Surrogate-model predictions

[ML-predicted r2SCAN+rVV10] C2/m Nb2Se(001) on Pm-3n V3Sn(100): separation work = 1.93 J/m^2
[ML-predicted r2SCAN+rVV10] I4/m Ti5Se4(100) on F-43m BAs(110) (remark: this method failed a lab check: work of separation): separation work = 1.13 J/m^2
[ML-predicted r2SCAN+rVV10] hexagonal PtSn (10-11) on cubic PaN (111): separation work = 3.84 J/m^2
[ML-predicted r2SCAN+rVV10] tetragonal Si3Ge (110) [diamond structure (100)] on orthorhombic Bi2MoO6 (100): separation work = 1.9 J/m^2